We used a machine-learned model to estimate what the named method would give for every value below; these are not calculations or measurements. Some random noise has been added.

In the case of a defect pair in SiGe (F-43m) with Ru on the Si sublattice next to one Cr atom in place of a host Ge atom, the neutral-state binding energy from surrogate HSE06 is 1.3 eV.
Evaluating the association energy (energy released on pairing, with all species neutral) for the Fe_Ge substitutional defect paired with interstitial W at nearest-neighbour distance in SiGe with surrogate HSE06 gives about 2.1 eV.
In the case of the complex formed when the S interstitial joins a cluster of two Al substituted next to a vacancy in germanium (remark: all defects neutral), the incremental interstitial binding energy from surrogate HSE06 is about 5.11 eV.
For Be on the Si sublattice with the La_Si substitutional defect as its nearest neighbour in silicon, we find the surrogate HSE06 binding energy (cost of moving the two defects far apart, all species neutral) to be 2.0 eV.
Modelling a complex of Co substituting for Si and the F_Si substitutional defect at nearest-neighbour separation in Si (Fd-3m) (remark: all defects neutral) with surrogate HSE06, one finds that the defect-pair binding energy is about 2.5 eV.
Our surrogate HSE06 estimate of the defect-defect binding energy for the Sr_Si substitutional defect with interstitial Fe as its nearest neighbour in SiGe, ordered as zinc blende (the real alloy is random) (remark: all defects neutral) is 2.1 eV.
